Estimates, from a fitted model

Columns: ML-estimated lattice part of the thermal conductivity [W/(m K)]; ML-estimated bulk modulus B [GPa]
Na0.0094Ag0.0006Bi2Se3, 1.09, 40
Na3SmSb2, 1.38, 32
K2Cd3Ge2S8, 1.00, 27
TiGeNi2, 2.64, 170
Ho3Te4, 2.04, 51
DyVIn5, 2.43, 72
CuIn0.28Al0.72Te2 (I-42d), 4.05, 50
NaFeP, 6.9, 56
AlGeTe3, 1.52, 34
AgCu2SbS4, 1.13, 65
Sr0.94Os0.4Fe3.6Sb12.08, 1.57, 90
cubic Ce0.2275Nd0.6825Zr4Sb11.97 (Im-3), 1.30, 80
Ca5B2Sb6, 1.58, 43
PdSb3, 2.33, 80
As2Ge2Sr, 3.39, 57
NbGeRu2, 6.8, 260